Machine-learning estimates, not calculations

## orthorhombic PtGe2(110)/cubic PbS(100)
ML-predicted r2SCAN+rVV10 results
remark: this method failed a lab check: work of separation
work of interfacial separation: 0.6 J/m2

## tetragonal Sr2Nb5O9(001)/tetragonal BaNb7O9(001)
ML-predicted r2SCAN+rVV10 results
work of interfacial separation: 2.6 J/m2